At the ML-r2SCAN level, melt-quenched amorphous Cu-Ni-P (24 at.% Ni and 8 at.% P, balance Cu) (remark: a learned potential made the glass) shows a ρ of 8.61 g/cm^3.
According to ML-r2SCAN, SnAgLa3S7 (P-1, no. 2) has an ε<sub>∞</sub> of 6.64.
At the ML-r2SCAN level, KHfTi<sub>2</sub>C<sub>4</sub> (R3m) shows a bulk modulus K of 134 GPa.
According to ML-r2SCAN, TiAs (P6<sub>3</sub>/mmc) has an orientation-averaged linear expansion coefficient α(300 K) of 9.3 10⁻⁶/K.
According to ML-r2SCAN, a neutral C vacancy in WMoC2 (R-3m) (C-rich) has a ΔE<sub>f</sub> of -0.04 eV.
At the ML-r2SCAN+rVV10 with HSE06 band edges level, single-layer PtTe<sub>2</sub> supported on PtTe (remark: this method failed a lab check) shows a Φ<sub>Bn</sub> of 0.79 eV.
According to ML-r2SCAN, the (001) surface plane of CeRuRh (Imma) has a surface energy per unit area of 1.59 J/m².
At the ML-r2SCAN, quasi-harmonic to first order level, Mg<sub>3</sub>SnO<sub>5</sub> (C2/m) shows a r2SCAN-calculated average linear thermal expansivity at room temperature of 9.1 10⁻⁶/K.